A15 Cr, Sb as a dilute alloying solute / ML-r²SCAN / dissolution energy from the elemental solute 1.4 eV
Nb, Cu as a dilute alloying solute / ML-r²SCAN / dissolution energy from the elemental solute 0.5 eV